Surrogate-model predictions

Iron on the aluminum site paired with a zirconium atom occupying an aluminum site in α-Al2O3 in R-3c was studied in ML-estimated HSE06, where its complex binding energy for total charge -2 equals 0.97 eV.
A N atom occupying an O site paired with a N atom at an interstitial site in ferroelectric orthorhombic HfO2 was studied in ML-estimated HSE06 (remark: shallow levels aren't counted), where its +2/+1 transition level relative to the CBM (downward) equals 3.89 eV.
The nearest-neighbour configuration of a single C interstitial and interstitial Ga in β-Ga2O3 was studied in estimated HSE06, where its binding energy of the neutral pair equals 1.23 eV.
A complex of a Mg atom occupying a Ga site and a vacant N site in wurtzite GaN was studied in ML-estimated HSE06 (remark: shallow levels aren't counted), where its ε(+2/0) above the valence band maximum equals 0.77 eV.
The La_Zr substitutional defect immediately neighbouring the S_O substitutional defect in m-ZrO2 was studied in ML-estimated HSE06, where its binding energy (positive if they attract) (La_Zr(-1) + S_O(0) → La_Zr–S_O(-1)) equals 0.35 eV.